At the ML-DFT (r2SCAN) level, Al and Cr on each other's sites in tetragonal Al₃Cr (No. 139) (charge: 0) shows an energy to exchange two nearby atoms of 1.24 eV.
At the ML-DFT (r2SCAN) level, Au and Ba on each other's sites in Ba2AuSb2 (C2/m) (charge: 0) shows an energy to exchange two nearby atoms of 3.11 eV.
At the ML-r²SCAN+rVV10 level, S and Ce on each other's sites in rhombohedral SCeTe₂ (No. 160) (charge: 0) shows an energy to exchange two nearby atoms of 4.24 eV.
According to ML-DFT (r2SCAN), Ge and Si on each other's sites in orthorhombic ordered TiGe₀.₅Si₀.₅ (No. 38) (charge: 0) has an energy to exchange two nearby atoms of -0.04 eV.
According to ML-r²SCAN+rVV10, Mg and Zn on each other's sites in tetragonal ordered Mg₀.₅Zn₀.₅S (No. 122) (charge: 0) has an energy to exchange two nearby atoms of 0.02 eV.
At the ML-r²SCAN+U level, Zn and Li on each other's sites in triclinic Mo₈Zn₃Be₂Li₆O₃₂ (No. 2) (charge: 0) shows an energy to exchange two nearby atoms of 0.62 eV.
At the ML-DFT (r2SCAN) level, In and Pt on each other's sites in orthorhombic In₄PtCa (No. 51) (charge: 0) shows an energy to exchange two nearby atoms of 1.64 eV.
According to ML-DFT (r2SCAN), Ga and Sr on each other's sites in rhombohedral Sr₃GaB₃O₉ (No. 148) (charge: 0) has an energy to exchange two nearby atoms of 3.23 eV.
At the ML-DFT (r2SCAN) level, Cd and Mg on each other's sites in orthorhombic ordered Cd₀.₁₂₅Mg₀.₈₇₅Se (No. 18) (charge: 0) shows an energy to exchange two nearby atoms of -0.06 eV.
According to ML-DFT (r2SCAN), Cu and V on each other's sites in tetragonal CuV₂ (No. 140) (charge: 0) has an energy to exchange two nearby atoms of 0.79 eV.
According to ML-r²SCAN+U, O and Se on each other's sites in triclinic TiSeO₄ (No. 2) (charge: 0) has an energy to exchange two nearby atoms of 5.05 eV.
According to ML-DFT (r2SCAN), Mg and Sb on each other's sites in trigonal Ni₃Mg₂Sb (No. 164) (charge: 0) has an energy to exchange two nearby atoms of 0.80 eV.
According to ML-r²SCAN+rVV10, F and Mn on each other's sites in monoclinic MnNiF₈ (No. 8) (charge: 0) has an energy to exchange two nearby atoms of 5.57 eV.
According to ML-DFT (r2SCAN), Ga and Co on each other's sites in tetragonal Ga₅Co (No. 140) (charge: 0) has an energy to exchange two nearby atoms of 1.61 eV.
At the ML-DFT (r2SCAN) level, Pt and Er on each other's sites in hexagonal PtEr (No. 194) (charge: 0) shows an energy to exchange two nearby atoms of 4.89 eV.
According to ML-DFT (r2SCAN), Co and As on each other's sites in CoAs3 (Im-3) (charge: 0) has an energy to exchange two nearby atoms of 5.09 eV.
At the ML-DFT (r2SCAN) level, Al and Be on each other's sites in cubic Al₂Be₉P₄C₃ (No. 213) (charge: 0) shows an energy to exchange two nearby atoms of 0.43 eV.
At the ML-DFT (r2SCAN) level, Fe and Nb on each other's sites in tetragonal FeNb₄Ge (No. 124) (charge: 0) shows an energy to exchange two nearby atoms of 1.10 eV.
At the ML-DFT (r2SCAN) level, Dy and Ca on each other's sites in CaDy2Ta2WN6 (Cmcm) (charge: 0) shows an energy to exchange two nearby atoms of 0.05 eV.
According to ML-DFT (r2SCAN), Al and Rh on each other's sites in monoclinic Al₉Rh₂ (No. 14) (charge: 0) has an energy to exchange two nearby atoms of 2.10 eV.
At the ML-DFT (r2SCAN) level, Mn and Zn on each other's sites in cubic Zn₃Mn₉Ti₂Si₆N₃ (No. 221) (charge: 0) shows an energy to exchange two nearby atoms of 1.00 eV.
At the ML-DFT (r2SCAN) level, As and Rh on each other's sites in rhombohedral Rh₅As₂ (No. 148) (charge: 0) shows an energy to exchange two nearby atoms of 2.81 eV.
At the ML-r²SCAN+U level, Fe and W on each other's sites in orthorhombic SFWO (No. 71) (charge: 0) shows an energy to exchange two nearby atoms of 1.89 eV.
At the ML-DFT (r2SCAN) level, In and Zr on each other's sites in Zr2NbIn14N17 (Pm) (charge: 0) shows an energy to exchange two nearby atoms of 0.27 eV.
At the ML-DFT (r2SCAN) level, Mo and Ni on each other's sites in cubic Ge₃NiMo₂O (No. 227) (charge: 0) shows an energy to exchange two nearby atoms of 2.13 eV.
According to ML-DFT (r2SCAN), Cu and Ge on each other's sites in hexagonal ZrCu₂Ge (No. 194) (charge: 0) has an energy to exchange two nearby atoms of 1.44 eV.
At the ML-DFT (r2SCAN) level, Al and Fe on each other's sites in hexagonal Al₅Fe₂ (No. 194) (charge: 0) shows an energy to exchange two nearby atoms of 1.34 eV.
At the ML-DFT (r2SCAN) level, Ta and La on each other's sites in rhombohedral TaLa₆O₁₂ (No. 148) (charge: 0) shows an energy to exchange two nearby atoms of 1.64 eV.
At the ML-DFT (r2SCAN) level, Pb and Si on each other's sites in PbSi2O6 (C2/m) (charge: 0) shows an energy to exchange two nearby atoms of 3.62 eV.
At the ML-r²SCAN+rVV10 level, C and N on each other's sites in triclinic C₁₆H₁₂In₂N₈ (No. 2) (charge: 0) shows an energy to exchange two nearby atoms of 0.73 eV.
According to ML-DFT (r2SCAN), Sr and Zn on each other's sites in SrZnSi2O6 (P-1) (charge: 0) has an energy to exchange two nearby atoms of 2.29 eV.
At the ML-r²SCAN+rVV10 level, Sr and La on each other's sites in trigonal LaSrCsBr₆ (No. 163) (charge: 0) shows an energy to exchange two nearby atoms of 0.39 eV.